Note: every value here is a machine-learned estimate of the named method's result; none was calculated or measured. Some random noise has been added.

For a pair of adjacent defects in orthorhombic Si2N2O comprising an extra Au atom between lattice sites and the Pd interstitial, the estimated HSE06 neutral-pair binding energy (positive when the pair is more stable than its separate neutral parts) is 3.2 eV.
For a system consisting of one C atom in an interstitial position at the Si(110) face beneath a layer of NiP (remark: an idealized interface), the estimated r2SCAN segregation energy (dopant energy at the best interface site minus that inside the semiconductor) is -1.8 eV.
At the estimated HSE06 level, the trapping energy (energy released when the neutral cluster binds one more neutral interstitial) for an extra Co atom between lattice sites held at a vacancy whose nearest neighbours include four Se in germanium is 1.46 eV.
As for monolayer MoTe2 with an adsorbed Cr atom sitting right next to Li at a site normally held by Te, the neutral complex binding energy with estimated HSE06 comes out at 0.64 eV.
The trap binding energy (last interstitial only, all species neutral, positive if trapped) for a dopant-vacancy complex of composition Se2V in Si (Fd-3m) with an extra Ta atom between lattice sites attached, according to estimated HSE06, is 1.5 eV.
For reference, the estimated HSE06 pair binding energy (neutral charge states, negative if unbound) for vanadium at a site normally held by Si next to W on the Si sublattice in silicon is 2.3 eV.
The estimated HSE06 value of the stepwise interstitial binding energy for the defect in germanium made by adding interstitial Pd to a complex of one vacancy and two Al on adjoining lattice sites (remark: all defects neutral) is 3.1 eV.
What does estimated HSE06 give for the defect-pair binding energy (all species neutral, positive for attraction) of substitutional Ge next to Cu on the Si sublattice in Si? 0.5 eV.
The predicted relaxed work of separation for Au(111) on rock salt-type KCl(001) with S at a coverage of 0.56 ML where the two meet (remark: not checked against measurements), using estimated r2SCAN, is about 0.20 J/m2.
For reference, the estimated HSE06 interstitial-to-cluster binding energy for a vacancy whose nearest neighbours include two Al in Ge after capturing one Cl atom in an interstitial position (remark: all defects neutral) is 3.7 eV.
For the Na_Cd substitutional defect in the first coordination shell of the Cr_i defect in CdTe (F-43m), we find the estimated HSE06 pairing energy (isolated neutral defects minus neutral pair, positive if bound) to be 1.96 eV.
Result for the first-neighbour pair formed by vanadium at an interstitial site and an extra Ru atom between lattice sites in SiGe (F-43m), estimated HSE06 level, binding energy (energy released when two neutral defects form a neutral pair): 0.6 eV.
Within the estimated HSE06 approximation, the defect-defect binding energy for the first-neighbour pair formed by Ti occupying one Hf site and Bi substituting for Si in hafnon, HfSiO4 (remark: all defects neutral) takes the value about 1.2 eV.
The pair binding energy (neutral charge states, negative if unbound) that estimated HSE06 assigns to the first-neighbour pair formed by one vanadium atom in place of a host Zr atom and the Pt-on-Zr substitution in ZrSiO4 is 4.9 eV.
Density functional theory with estimated r2SCAN puts the relaxed separation energy per unit area for the Ta(110)/bixbyite-type Sc2O3(110) stack with Cl at a dose of 5.9e14 cm^-2 between the layers (remark: not checked against measurements) at about 0.2 J/m².
With the estimated r2SCAN functional, the relaxed separation work (lower of the values for leaving the impurity on the film or on the substrate) for an interface holding 13.5 F atoms per square nanometre between Sn(100) and B-ended ScB2(0001) (aluminium diboride structure) (remark: not checked against measurements) works out to about 0.5 J/m2.
